These calculated values have been blurred a little, so none is exact

## monoclinic hafnium(IV) oxide (P2$_{1}$/c, no. 14), defect pair of Sn on the Hf site and interstitial H
approximate HSE06 results
association energy for Sn$_\text{Hf}^{2-}$ + H$_\text{i}^{-}$ ⇌ (Sn$_\text{Hf}$–H$_\text{i}$)$^{3-}$ (positive if bound): -0.18 eV

## sapphire (aluminum(III) oxide), defect pair of Y on the Al site and the O self-interstitial
approximate HSE06 results
association energy for neutral pair from neutral constituents (positive if bound): 0.62 eV